{"compound": "crystalline In3ZnN4 on amorphous HfSiO4 with 2 O/nm² between them", "method": "ML-DFT-r2SCAN", "remark": "a learned potential made the glass; this method failed a lab check", "eWF [eV]": 4.54}
{"compound": "PbHf0.5Sn0.5O3/La0.5Y0.5Al0.75Sc0.25O3 heterojunction on SrTiO3(001)", "method": "an ML model of a dielectric-dependent hybrid with spin–orbit coupling", "remark": "this method failed a lab check", "conduction band offset of La0.5Y0.5Al0.75Sc0.25O3 with respect to PbHf0.5Sn0.5O3 [eV]": 2.81}